Machine-learning estimates, not calculations

When Li on Al's site next to interstitial Cl in α-Al2O3 [R-3c] is calculated with surrogate HSE06 hybrid DFT (remark: shallow levels aren't counted), the transition level ε(+/2+) measured from the VBM is 0.44 eV. We ran ML-r2SCAN meta-GGA on manganese interstitial migration in tetragonal zirconium oxide [P4_2/nmc] (1+ charge state) and found that its migration barrier is 1.83 eV.